{"formula": "cubic ZnTe(110)/monoclinic Y₂MoO₆(100)", "xc": "ML-r2SCAN+rVV10", "remark": "this method failed a lab check", "work of separation [J/m²]": 0.5}
{"formula": "KTaO₃/KTa₀.₂₅Sb₀.₇₅O₃ interface, strained to Ba₀.₅Ca₀.₅TiO₃ (001)", "xc": "an ML model of a dielectric-dependent hybrid with spin–orbit coupling", "remark": "this method failed a lab check", "hole barrier from the first layer into the second [eV]": 0.3}
{"formula": "AgIn3P2Se2", "sg": "P-4m2", "case": "Gd on Ag's site", "xc": "ML-r2SCAN+rVV10 with HSE06 band edges", "remark": "further charges may be stable; 4f levels left out", "transition level above valence band (+1/0) [eV]": 0.9}
{"formula": "Fm-3m Au(111) on P-3m1 MgO2H2(0001)", "xc": "ML-r2SCAN+rVV10", "remark": "this method failed a lab check", "work of separation [J/m²]": 0.4}
{"formula": "Cs₂₄FeRe₂Pt₄", "sg": "P6̄m2", "xc": "ML-DFT (r2SCAN)", "shear modulus [GPa]": 3.8}
{"formula": "Zn3Y7", "sg": "C2/m", "xc": "ML-DFT (r2SCAN)", "bulk modulus [GPa]": 50}
{"formula": "amorphous SiO₂/HfO₂ interface with 10.9×10¹⁴ boron atoms per cm² added as an oxide layer", "xc": "ML-DFT (r2SCAN)", "remark": "a learned potential made the glass; this method failed a lab check; the HfO2 is largely crystalline", "threshold shift [V]": -0.14}
{"formula": "Ba₂SrTiS₅", "sg": "I4/mcm", "case": "(112) surface plane", "xc": "ML-DFT (r2SCAN)", "ionization potential [eV]": 4.5}
{"formula": "YMg6In3W2N12", "sg": "I-42m", "xc": "ML-DFT (r2SCAN)", "mean linear thermal expansion at 300 K [ppm/K]": 4}
{"formula": "Pd", "sg": "C2/m", "case": "dilute Rh solute", "xc": "ML-r2SCAN+rVV10", "heat of solution from its element [eV]": 0.3}
{"formula": "BaSe2O5", "sg": "C2/c", "case": "(110) surface", "xc": "ML-DFT (r2SCAN)", "surface energy [J/m²]": 0.3}
{"formula": "Pbcn Mo2C(010) on P4/mbm Mo3B2(100)", "xc": "ML-r2SCAN+rVV10", "remark": "this method failed a lab check", "work of separation [J/m²]": 5.7}
{"formula": "InClF₂", "sg": "Cmcm", "xc": "ML-DFT (r2SCAN)", "mean electron effective mass [electron masses]": 0.4}
{"formula": "amorphous Ni78La22 oxide", "xc": "ML-r2SCAN+rVV10", "remark": "a learned potential made the glass", "Young's modulus [GPa]": 89}
{"formula": "ZrBi on F-terminated diamond(110)", "xc": "ML-r2SCAN with HSE06 band edges", "remark": "this method failed a lab check", "electron barrier [eV]": 0.6}
{"formula": "WSb₂O₈", "sg": "Cmcm", "case": "(011) surface plane, from the bulk band edges", "xc": "ML-DFT (r2SCAN)", "ionization potential [eV]": 8.5}
{"formula": "amorphous Ga7As6S87", "xc": "an ML model of a learned potential", "density [g/cm³]": 2.3}
{"formula": "YIrW3O12", "sg": "R-3", "xc": "ML-hybrid DFT (HSE06)", "electronic permittivity": 3.2}
{"formula": "face-centered cubic Au(111)/orthorhombic CuSe₂(101)", "xc": "ML-r2SCAN+rVV10", "remark": "this method failed a lab check", "work of separation [J/m²]": 1.1}
{"formula": "CdS0.5625Se0.4375/InAs on MgS0.5Te0.5(110)", "xc": "ML-HSE06 with spin–orbit coupling", "remark": "this method failed a lab check", "hole barrier from the first layer into the second [eV]": -1.1}
{"formula": "NaAuSc₂O₄", "sg": "P2/m", "case": "(101̄) surface plane", "xc": "ML-r2SCAN+rVV10", "ionization potential [eV]": 4.7}
{"formula": "InTiO", "sg": "C2", "case": "(001) surface plane", "xc": "ML-DFT (r2SCAN)", "surface energy [J/m²]": 0.6}
{"formula": "In₀.₃₁₂₅Al₀.₃₇₅Ga₀.₃₁₂₅Sb₀.₄₃₇₅P₀.₅₆₂₅/ZnCdSe (Zn content 87.5%) interface, strained to GaAs (001)", "xc": "ML-HSE06 with spin–orbit coupling", "remark": "this method failed a lab check", "electron barrier from the first layer into the second [eV]": -0.3}
{"formula": "BaAsO₃F", "sg": "P3₁", "xc": "ML-DFT (r2SCAN)", "static dielectric constant": 9}